Surrogate-model predictions

At the surrogate HSE06 hybrid DFT level, a strontium substitutional on hafnium next to a silver substitutional on hafnium in HfO₂ (space group Pca2₁) shows a binding energy for Ag(Hf) (q = -2) + Sr(Hf) (q = -2) → (Ag(Hf)–Sr(Hf)) (q = -4) (isolated defects minus complex) of -0.23 eV. At the estimated HSE06 hybrid DFT level, zinc diffusing interstitially in monoclinic ZrO₂ (charge state +2) shows a migration barrier of 2.19 eV.